These calculated values have been blurred a little, so none is exact

## beta-Ga2O3 (space group C2/m), interstitial O and S occupying one O site side by side
approximate HSE06 results
pair binding energy for a Fermi level at the conduction band's bottom: -0.37 eV

## diamond cubic Si, nearest-neighbour configuration of one F atom in an interstitial position and Zn occupying one Si site
approximate HSE06 results
(+1/0) level measured from the valence band maximum: 0.44 eV

## zinc-blende GaP, S_P substitution paired with a vacant gallium site
approximate HSE06 results
thermodynamic charge transition level (-1/-2) from the valence band: 0.37 eV

## 4H-SiC, 1NN complex of the Si vacancy with the Si vacancy
approximate HSE06 results
remark: v_Si–v_Si(0) can rearrange into a lower defect; v_Si can rearrange into a lower defect
energy lowering upon pairing, v_Si(0) + v_Si(0) → v_Si–v_Si(0): 0.36 eV

## C54 TiSi2, vacancy-assisted Ni on Ti sites (with V_Ti)
approximate r2SCAN results
activation energy for migration (along [1 1 0]): 3.68 eV

## monoclinic ZrO2 (space group P21/c), single La atom replacing Zr adjacent to F on the O sublattice
approximate HSE06 results
binding energy when E_F lies at the conduction band's bottom: 0.34 eV

## diamond, As in place of one C atom next to P substituting for C
approximate HSE06 results
remark: As_C–P_C(-2) has rearranged away from the named sites; the host may rearrange around As_C–P_C(-2)
fixed-charge binding energy (q = -2): 3.47 eV

## crystalline InGaZnO4, with Ga and Zn ordered in rows, single Sn atom replacing In paired with substitutional Sn on the In site at nearest-neighbour distance
approximate HSE06 results
binding energy for all-neutral constituents: -0.58 eV